# Learned estimates of DFT results for known or invented materials (not calculations)

* Sr2AuAs in #166: ML-DFT-r2SCAN bulk modulus B0 35.9 GPa
* Rh5NiZn3 (031) surface in #44: ML-DFT-r2SCAN E_ads of OH (r2SCAN) -0.21 eV
* amorphous Nb15Zr59Sn26: ML-r²SCAN with HSE06's shift (remark: a learned potential made the glass; this method failed a lab check) estimated E_Tauc 2.52 eV
* Cr5Ag3Se6O27 in #8: ML-r²SCAN+U (remark: without LO-TO splitting) ω_max(Γ) 891 cm^-1
* amorphous Ga79Al11Ta10 oxide: ML-DFT-r2SCAN (remark: a learned potential made the glass) energy of formation per atom -2.44 eV per atom
* ZnRh2Se4 in #227, Mn-on-Rh substitution (MnRh): ML-DFT-HSE06 (remark: further charges may be stable) ε(+/0) − Ev 0.23 eV
* Na3Bi in Fm-3m: ML-r²SCAN, quasi-harmonic to first order direction-averaged linear expansion coefficient αL(300 K) computed with the r2SCAN functional 41.2 10⁻⁶/K
* InSbSe in #38: ML-r²SCAN+rVV10 average LTC at room temperature excluding isotope scattering, from r2SCAN Boltzmann transport calculations 3.3 W m-1 K-1
* amorphous Si0.8Sc0.2O1.63N0.18/1L MoTe2: ML-r²SCAN with hybrid band edges (remark: a learned potential made the glass; this method failed a lab check) electron tunneling barrier 2.15 eV
* Li6MgGe3Te2Se4O4 in #1: ML-DFT-HSE06 estimated band gap Eg 2.81 eV
* Ta2NbAl3Br8Cl16 in P-1: ML-DFT-r2SCAN ε_elec from r2SCAN 3.23
* UCaB2 in #166: ML-r²SCAN, from the Fermi surface ⟨ħω_p⟩ 2.37 eV
* amorphous Ba0.33Sn0.18As0.26S0.23: ML-r²SCAN+rVV10 (remark: a learned potential made the glass) mass density (ρ) 5.05 g/cm3
* PdCu3/GaSb (110) metal-semiconductor junction: ML-DFT-r2SCAN interfacial energy per unit area (γ_int) 0.42 J/m^2
* amorphous Sn28Ag72: ML-r²SCAN+rVV10 (remark: a learned potential made the glass) ΔE_form 0.05 eV per atom
* amorphous Si0.67Ti0.2Ta0.13O2.065: ML-DFT-HSE06 (remark: a learned potential made the glass) estimated energy gap including band tails 4.89 eV
* a-SiO2/a-HfO2 interface with Nb–Ac oxide interlayer (cation ratio 75:25): ML-DFT-r2SCAN (remark: a learned potential made the glass; this method failed a lab check; the HfO2 is largely crystalline) shift in threshold voltage -0.288 V
* AlGaAs (25% Al)/AlP heterojunction (substrate: GaP(001)): ML-HSE06 + spin-orbit coupling (remark: this method failed a lab check) conduction-band offset (second layer minus the first layer) -0.55 eV
* a-SiO2/a-HfO2 interface with P–Sc oxide interlayer (cation ratio 50:50): ML-DFT-r2SCAN (remark: a learned potential made the glass; this method failed a lab check; the HfO2 is largely crystalline) shift in threshold voltage -0.279 V
* AlIn7FeNi9 in #166: ML-DFT-r2SCAN bulk modulus B0 136 GPa
* HfS3 in #63, F-on-S substitution (FS): ML-r²SCAN+rVV10 with HSE06 band edges (remark: further charges may be stable) ε(+/0) − Ev 1.56 eV
* Zr7B8P3 in #164: ML-DFT-r2SCAN shear modulus μ 166 GPa
* Al4C3 in R-3m, Mg on Al's site: ML-DD-RSH-CAM (remark: further charges may be stable) acceptor ionization energy (0/-) 0.09 eV
* Ta2O5 in #12: ML-DFT-HSE06 electronic dielectric constant 4.27
* La11Ge3Au2N2 in P4/ncc, (001) surface: ML-DFT-PBEsol workfunction 2.61 eV
* BaTe2 (101) with a trigonal SiO2 (01-11) overlayer: ML-r²SCAN+rVV10 (remark: this method failed a lab check) ideal work of separation (W_sep) 1.39 J/m^2
* Sc4NiIn12 in #229, neutral vacancy on the In sublattice (VIn), In-rich limit: ML-DFT-r2SCAN formation energy E_f 0.46 eV
* LaGeNbSe5 in #2: ML-r²SCAN+rVV10 ħω_p 1.37 eV
* amorphous SiO2/HfO2 with an oxide layer of 50% In and 50% Nb: ML-DFT-r2SCAN (remark: a learned potential made the glass; this method failed a lab check; the HfO2 is largely crystalline) shift in threshold voltage -0.139 V
* interface between crystalline PtW and amorphous HfO2: ML-DFT-r2SCAN (remark: a learned potential made the glass) unrelaxed W_sep 2.88 J/m^2
* LaTaCu4Al2 in I41/amd: ML-DFT-r2SCAN estimated band gap Eg 0.00 eV
* WP2 (010) with a PrMg2 (110) overlayer: ML-r²SCAN+rVV10 (remark: this method failed a lab check) ideal work of separation (W_sep) 2.58 J/m^2